# A fitted model's guesses for real and hypothetical materials (not first-principles results)

Formula	Method	Remark	Electron injection barrier [eV]
Y0.7B0.3O1.09N0.27/Ge stack	ML-r²SCAN with hybrid band edges	a learned potential made the glass; this method failed a lab check	2.5
Al0.6Ge0.4O1.7/single-layer MoS2 stack	ML-r²SCAN with hybrid band edges	a learned potential made the glass; this method failed a lab check	1.3
amorphous Mg2Ta2Te7 on monolayer WS2	ML-r²SCAN with hybrid band edges	a learned potential made the glass; this method failed a lab check	1.1
Al0.6Sn0.4O1.24N0.31/Si3Ge stack	ML-r²SCAN with hybrid band edges	a learned potential made the glass; this method failed a lab check	-0.1
Hf0.7Sn0.3O2/InP stack	ML-r²SCAN with hybrid band edges	a learned potential made the glass; this method failed a lab check	1.4
Sc0.6Ga0.4O1.5/Si stack	ML-r²SCAN with hybrid band edges	a learned potential made the glass; this method failed a lab check	1.0
Y0.7Si0.3O1.41N0.16/4H-SiC stack	ML-r²SCAN with hybrid band edges	a learned potential made the glass; this method failed a lab check	0.9
La0.9Al0.1O1.5/In2AsP stack	ML-r²SCAN with hybrid band edges	a learned potential made the glass; this method failed a lab check	3.0
Ti0.8Ca0.2O1.8/4H-SiC stack	ML-r²SCAN with hybrid band edges	a learned potential made the glass; this method failed a lab check	-0.4
Hf0.8Y0.2O1.16N0.5/InGaAs2 stack	ML-r²SCAN with hybrid band edges	a learned potential made the glass; this method failed a lab check	2.2
B0.6Ta0.4O1.9/InGaAs2 stack	ML-r²SCAN with hybrid band edges	a learned potential made the glass; this method failed a lab check	2.5
Zn0.8Ta0.2O1.3/3C-SiC stack	ML-r²SCAN with hybrid band edges	a learned potential made the glass; this method failed a lab check	0.6